{"compound": "amorphous S₆₃As₂₀Ge₁₇", "method": "ML-r²SCAN+D3", "remark": "a learned potential made the glass", "formation energy [eV/atom]": -0.17}